# Values estimated by a neural network for known or invented materials (not first-principles results)

Calculations on monoclinic MgIn$_{7}$Ge$_{7}$S$_{22}$ in C2/c with ML-r2SCAN+rVV10 (remark: without LO-TO splitting) yield a highest-frequency Γ mode without LO–TO splitting of 381 cm⁻¹.

With ML-r2SCAN+U, we obtain for Pt2CrTiO6 in P31m (remark: without LO-TO splitting) a highest-frequency Γ mode without LO–TO splitting of 706 cm⁻¹.

With ML-r2SCANh, we obtain for monoclinic lithium ditungstate (Li$_{2}$W$_{2}$O$_{7}$) in C2 (remark: without LO-TO splitting) a highest-frequency Γ mode without LO–TO splitting of 969 cm⁻¹.

With ML-r2SCAN+U, we obtain for trigonal ScPdSbO$_{6}$ in P$\bar{3}$1c (remark: without LO-TO splitting) a highest-frequency Γ mode without LO–TO splitting of 707 cm⁻¹.

With ML-r2SCAN+rVV10, we obtain for InAlSeS2 in Cmc21 (remark: without LO-TO splitting) a highest-frequency Γ mode without LO–TO splitting of 475 cm⁻¹.

Calculations on orthorhombic InS$_{2}$ in Fmm2 with ML-r2SCAN+U+rVV10 (remark: without LO-TO splitting) yield a highest-frequency Γ mode without LO–TO splitting of 428 cm⁻¹.

Calculations on rhombohedral SrCaAl$_{4}$Ge$_{2}$N$_{8}$ in R3 with ML-HSEsol (remark: without LO-TO splitting) yield a highest-frequency Γ mode without LO–TO splitting of 877 cm⁻¹.

Calculations on tetragonal LiAlGeS$_{4}$ in I$\bar{4}$ with ML-r2SCAN meta-GGA (remark: without LO-TO splitting) yield a highest-frequency Γ mode without LO–TO splitting of 454 cm⁻¹.